Neural-network predictions for real and hypothetical materials (not calculations):

formula, space group, method, density [g/cm³]
Sm3Ga2Sn3, Cmcm, ML-DFT (r2SCAN), 7.8